According to ML-r²SCAN+rVV10 with HSE06 band edges, the Pb (001)–SiO2 (100) (rutile type) interface has an electron barrier height of 1.72 eV.
At the ML-r²SCAN level, YIr2 on InAs (110) shows an interfacial energy σ of 0.43 J/m2.
At the ML-HSE level, Cl5CsGe2(112) (I4/mcm, #140) (from the bulk band edges) shows an E_vac − E_VBM of 6.69 eV.
At the ML-r²SCAN+rVV10 level, C13H14Br2N2Zn (P21/m) shows a valence-band hole effective mass of 4.8 m₀.
According to ML-HSE, fresnoite-type Ba2O8Si2V has an electronic contribution to the dielectric constant of 3.02.
According to ML-r²SCAN, Al2O3 with a CuZr overlayer (remark: a learned potential made the glass) has a work of adhesion Wad for rigid separation of 2.91 J/m2.
According to ML-r²SCAN, amorphous In-doped Ta2O5 (6 cation % In) (remark: a learned potential made the glass) has a DC dielectric constant of 19.0.
According to ML-r²SCAN, Al2Os (Pnnm, #58) (remark: without LO-TO splitting) has a highest Γ-point phonon frequency of 477 cm^-1.
At the ML-r²SCAN level, Hf2Li6O7 (C2/c, #15) (temperature: 300) shows a r2SCAN-BTE orientationally averaged lattice thermal conductivity at room temperature in the isotopically pure limit of 3.3 W m-1 K-1.
At the ML-r²SCAN level, Sc2ZnZr (Imm2, #44) shows a Drude plasma energy ħΩ_p of 3.11 eV.
At the ML-r²SCAN level, the (10-17) surface of V4NB3 (P63/mmc) shows a γ_surf of 3.18 J/m2.
According to ML-r²SCAN, TiCu on InGaP2 (110) has an interfacial energy σ of -0.68 J/m2.
At the ML-r²SCAN+U level, the (010) surface of NiAs2O6 (Pbcn) shows a γ_surf of 1.14 J/m2.
According to ML-RPBE, HfN3Nb2(10-12) (P-3m1, #164) has a RPBE adsorption energy of OH of -1.36 eV.
According to ML-r²SCAN, MgRh on Ge (110) has an interfacial energy σ of -0.17 J/m2.
According to ML-r²SCAN+rVV10, Cs2La2Te6U (C2/m, #12) has a valence-band hole effective mass of 7.5 m₀.
At the ML-HSE level, GeO6SnW (P-31c, #163) shows an estimated bandgap energy of 1.60 eV.
According to ML-HSE, the (11-1) surface of Ag2V2O7(O2) (C2/c) (from the bulk band edges) has an E_vac − E_VBM of 7.97 eV.
At the ML-DD-RSH-CAM level, a F dopant on an O site (FO) in NOTa (C2/m, #12) (remark: further charges may be stable) shows a (+1/0) CTL above the VBM of 3.85 eV.
At the ML-r²SCAN level, Li2N4Ti3 (P63/mmc, #194) shows an E_f of -1.54 eV per atom.
According to ML-r²SCAN+U and HSE06, CdFeO4Sn (P4122, #91) has an electronic contribution to the dielectric constant of 4.05.
At the ML-r²SCAN level, PRuTi(210) (Pnma, #62) shows a N adsorption energy (r2SCAN) of -1.04 eV.
According to ML-r²SCAN+rVV10 with HSE06 band edges, the NbFeSb (100) [F-43m]/CdP2 (100) [Pna21] interface has a valence band offset of the film with respect to the substrate of 0.39 eV.
At the ML-r²SCAN level, CaK2O12Si5 (Pna21, #33) shows a valence-band hole effective mass of 14.1 m₀.